Machine-learning estimates, not calculations

[ML-predicted HSE06] wurtzite ZnO in P63mc, Mo substituting for Zn as a nearest neighbour of one Mg atom in place of a host Zn atom: equilibrium binding energy at the valence band's top = -0.1 eV
[ML-HSE06] 4H-SiC in P63mc, one Cl atom in an interstitial position with an interstitial F atom as its nearest neighbour: binding energy evaluated at the valence band's top = 0.62 eV
[surrogate HSE06] monoclinic HfO2, Mn_Hf-Li_i pair: charge-neutral pair binding energy = 4.33 eV
[estimated HSE06] crystalline InGaZnO4, with Ga and Zn ordered in rows, Si on O's site next to interstitial Na: binding energy (positive if they attract) (between neutral defects) = 1.15 eV
[ML-predicted HSE06] β-Si3N4 in P63/m, Ag on the Si sublattice as a nearest neighbour of substitutional Ba on the Si site: fixed-charge binding energy (q = 0) = 1.72 eV
[ML-HSE06] monoclinic ZrO2, Ba on Zr's site next to Cl on O's site: binding energy with pair and constituents neutral = 4.01 eV
[ML-predicted hybrid DFT (HSE06)] α-quartz silica, defect pair of interstitial vanadium and fluorine replacing oxygen: binding energy (positive if they attract) (between neutral defects) = 3.01 eV
[estimated HSE06] 2H-MoS2 in P63/mmc, Al on Mo's site next to F on S's site: binding energy (positive if they attract) (Al_Mo(-2) + F_S(+1) → Al_Mo–F_S(-1)) = 1.83 eV
[ML-HSE06] wurtzite GaN, V_Ga vacancy next to a V_Ga vacancy: binding energy of the pair in charge state -3 = 0.09 eV
[ML-HSE06] diamond (C), magnesium atom occupying a carbon site paired with an extra, interstitial nickel atom: binding energy (positive if they attract) (Mg_C(-1) + Ni_i(+1) → Mg_C–Ni_i(0)) = 4.17 eV
[ML-estimated HSE06] zinc-blende GaP, tungsten replacing a gallium atom beside magnesium at a gallium site: binding energy (positive if they attract) (between neutral defects) = 1.87 eV
[ML-HSE06] silicon, Cr at an interstitial site in the first coordination shell of a single Ni interstitial: binding energy with pair and constituents neutral = 0.3 eV